# Neural-network predictions for possibly hypothetical materials (not first-principles results)

According to ML-r2SCAN+rVV10, Au$_5$S$_3$ (I4/mmm) has an estimated band gap of 0.00 eV.

According to ML-r2SCAN, the interface between RuAl and InAlAs$_2$(110) has an interface energy of 1.01 J/m².

At the ML-r2SCAN+U level, MgCoMn3O8 (R-3m) shows an electron effective mass of 1.43 m_e.

According to ML-HSE06, Nd$_2$MgPbO$_6$ (Pca2$_1$) has an electronic permittivity of 4.25.

At the ML-PBEsol level, the (130) surface plane of ordered LaHf$_{0.5}$Zr$_{0.5}$Pt (Ibam) shows a work function of 3.13 eV.

According to ML-r2SCAN+U+rVV10, the (001) surface of Bi2NiO4 (P-1) has a surface energy of 0.44 J/m2.

At the ML-r2SCAN level, amorphous lutetium aluminum oxynitride (Al/(Lu+Al) = 0.3, N/(N+O) = 0.31) (remark: a learned potential made the glass) shows a static dielectric constant of 15.4.

According to ML-HSE06, Ba4SrCaIr2O12 (P-1) has an electronic permittivity of 4.96.

According to ML-r2SCAN, ordered Si$_{0.875}$Ge$_{0.125}$O$_2$ (C2) has an estimated band gap of 5.98 eV.

According to ML-r2SCAN with HSE06 band edges, the interface between PdCu$_3$ and In$_2$AsP(110) (remark: this method failed a lab check) has an electron barrier of -0.03 eV.

According to ML-HSE06, P at the S position in sodium orthothiosilicate (P-42$_1$c) (remark: further charges may be stable) has a transition level above valence band (0/-1) of 1.92 eV.

At the ML-r2SCAN+rVV10 level, PrGaAs (C2/c) shows a plasma frequency of 3.31 eV.